Formula, Symmetry, Case, Theory, Remark, Result
LaNiPoO6, C2, "P on O's site, in the growth that favours it most", ML-r²SCAN with HSE06 band edges, further charges may be stable, midgap formation energy 6.95 eV
amorphous Sb11Ge15Se74, -, -, ML-r2SCAN, a learned potential made the glass, static dielectric constant 11.2
HfPo2Si8Cu, P4mm, -, ML-r2SCAN, -, shear modulus 37.5 GPa
MgO(100) with a MnTiO3(10-14) overlayer, -, -, ML-r²SCAN+rVV10 with HSE06 band edges, -, ΔEv (MnTiO3 relative to MgO) 0.98 eV
"Si3Ge(112) [diamond structure (110)] on c-BN(100), coincidence cell 2", -, -, ML-r²SCAN+rVV10, this method failed a lab check, interfacial work of separation 2.86 J/m^2
Hf27N36Ti, R-3m, (0001) face, ML-r2SCAN, -, E_vac − EF 5.40 eV
Ag2HgSe4Sn, I-42m, (110) face, ML-r2SCAN, -, specific surface energy 0.29 J/m^2
Ni5VZn4, P4/mmm, (113) face, ML-RPBE, -, ΔE_HCOO* (RPBE) -1.70 eV